Compound  Theory  Shortest distance across [Å]
I4/mcm Mo5Si3(100) on P42/mnm SnO2(100)  ML-r2SCAN+rVV10  1.84
orthorhombic Y3Ge4(001)/cubic perovskite RbCaF3(100)  ML-r2SCAN+rVV10  2.36
Fm-3m Pt(110) on Pmc21 AlInN2(100) [wurtzite (11-20)]  ML-r2SCAN+rVV10  2.02
body-centered cubic Ta(110)/orthorhombic ScSi(010)  ML-r2SCAN+rVV10  2.65
rhombohedral Bi2Te3(0001)/tetragonal CdSiAs2(110)  ML-r2SCAN+rVV10  3.09
hexagonal GaN(11-20)/cubic PbS(100)  ML-r2SCAN+rVV10  2.37
orthorhombic ZrSi(010)/cubic BeSe(100)  ML-r2SCAN+rVV10  2.25
tetragonal AlInAs2(001) [zincblende (100)]/hexagonal MoSe2(0001)  ML-r2SCAN+rVV10  3.18
rhombohedral RbYS2(10-14)/cubic BaGeO3(110)  ML-r2SCAN+rVV10  2.28
Fm-3m Co2FeAl(110) on Fd-3m Si(100), fit 3  ML-r2SCAN+rVV10  2.22
tetragonal CoSn2(110)/t-ZrO2(101)  ML-r2SCAN+rVV10  2.09
Pbcn CaNb2O6(110) on P-3m1 Mg3Sb2(0001)  ML-r2SCAN+rVV10  1.95
cubic CoSi2(110)/cubic CoSi(100)  ML-r2SCAN+rVV10  2.21
P63/mmc Ta2AlC(0001) on R-3m Ba3V2O8(0001)  ML-r2SCAN+rVV10  2.11
tetragonal MoO2(100)/rhombohedral PdCoO2(01-15)  ML-r2SCAN+rVV10  1.89
cubic Ca(110)/fcc Cu(111), coincidence cell 2  ML-r2SCAN+rVV10  2.67
cubic IrP3(110)/monoclinic Zn3Mo2O9(101), coincidence cell 2  ML-r2SCAN+rVV10  1.83
rhombohedral InSe(0001)/MAX-phase Zr2InN(10-10), coincidence cell 3  ML-r2SCAN+rVV10  2.76
post-perovskite CaPtO3(001)/cubic CaO(100)  ML-r2SCAN+rVV10  2.14
rhombohedral Bi2Se3(0001)/orthorhombic Sr2Si(100)  ML-r2SCAN+rVV10  2.95
cubic ScPt3(111)/hexagonal CdSe(11-20)  ML-r2SCAN+rVV10  2.51
hexagonal Hf5Ge3(10-10)/cubic MgAg(110)  ML-r2SCAN+rVV10  2.73
TaN(10-11) [P-62m]/monoclinic TaON(11-1)  ML-r2SCAN+rVV10  1.96
orthorhombic SiS2(010)/orthorhombic Sb2S3(100)  ML-r2SCAN+rVV10  3.47